Values estimated by a neural network (not simulated directly):

With an ML model of the study of a defect (r²SCAN, against HSE06's band edges), we obtain for a germanium-for-zirconium substitution in Mg3ZrO5 (Cmcm) (remark: further charges may be stable) a defect formation energy E_f (E_F at midgap, most favorable chemical potentials) of 0.90 eV. Calculations on Y4AlInIr (P-62m) with ML-r²SCAN yield an estimated VBM–CBM gap of 0.00 eV. Calculations on a film of crystalline Rh3Ru on a-HfO2, interfacial oxygen 2 nm⁻² with ML-r²SCAN (remark: a learned potential made the glass; this method failed a lab check) yield an effective workfunction Φ_eff of 5.05 eV. With ML-r²SCANh, we obtain for Mg6GeO8 (Fm-3m) a static dielectric constant ε_0 of 8.5. With ML-HSE, we obtain for amorphous La55Si45 oxide (remark: a learned potential made the glass) an estimated band gap E_g including band-tail states of 5.63 eV. With ML-r²SCAN+rVV10, we obtain for the LiNH3Br homobilayer (remark: this method failed a lab check) an ideal work of separation of 0.303 J m⁻². With ML-r²SCAN, we obtain for MgMnScO4 (P4_3) (remark: without LO-TO splitting) a highest-frequency Γ mode without LO–TO splitting of 664 1/cm. With ML-r²SCAN with HSE06's shift, we obtain for MgSnON glass (32.5 at.% Mg, 13.3 at.% Sn, 44.4 at.% O and 9.8 at.% N) (remark: a learned potential made the glass; this method failed a lab check) an estimated band gap energy by the Tauc method of 2.72 eV. Calculations on a film of crystalline Al3HfC4 on a-ZrO2, interfacial oxygen 4.5 nm⁻² with ML-r²SCAN (remark: a learned potential made the glass; this method failed a lab check) yield an effective workfunction Φ_eff of 3.68 eV. Calculations on Im-3m Mo(110) on P-3m1 BaMg2Sb2(0001) with ML-r²SCAN+rVV10 (remark: this method failed a lab check) yield a work of separation W_sep of 1.98 J m⁻². Calculations on SrMnCr2O8 (P-3m1) with ML-r²SCAN+U yield an estimated VBM–CBM gap of 1.73 eV. Calculations on bismuth zirconium oxide glass (Zr/(Bi+Zr) = 0.26) with ML-r²SCAN+rVV10 (remark: a learned potential made the glass) yield a formation energy per atom of -1.99 eV/atom. Calculations on the (010) facet of lithium manganese silicate (Pmn2_1) (from the bulk band edges) with ML-r²SCAN+U yield a VBM depth below vacuum of 5.27 eV. With ML-r²SCAN, we obtain for the (10-1) facet of KAgHfS3 (P2_1/m) a VBM depth below vacuum of 2.86 eV. With ML-r²SCAN, we obtain for BiAl(BO3)2 (P-31c) an estimated VBM–CBM gap of 4.36 eV. With ML-r²SCAN+rVV10 with HSE06 band edges, we obtain for the Ni(100)–monolayer PdSe2 interface (remark: this method failed a lab check) an n-SBH of 1.03 eV.